hexagonal Ni1 Pt2 Sr1 Zn2 in P6/mmm was studied in ML-r2SCAN meta-GGA, where its predicted VBM–CBM gap equals 0.00 eV.
Within an ML model of a dielectric-dependent hybrid+SOC, the interface of β-Sc2O3 with β-Al1.5In0.5O3 grown on β-Ga2O3(010) (remark: this method failed a lab check) is found to have a VBM of β-Sc2O3 relative to β-Al1.5In0.5O3 of 0.37 eV.